ML estimates for materials that may not exist:

ML-HSE06 with spin–orbit coupling run on junction between Si0.125Ge0.875 and ZnS0.125Se0.625Te0.25 grown on GaAs(110) (remark: this method failed a lab check) finished: valence band lineup (Si0.125Ge0.875 measured from ZnS0.125Se0.625Te0.25) = 1.12 eV
ML-r2SCAN+rVV10 run on Mn2CdGeS4 [Pc] finished: estimated bandgap energy = 1.50 eV